# Output of a DFT surrogate for real and hypothetical materials (not simulated directly)

ML-r2SCAN+rVV10 run on stack of two CrBr3 monolayers (remark: this method failed a lab check) finished: work of adhesion = 0.202 J m-2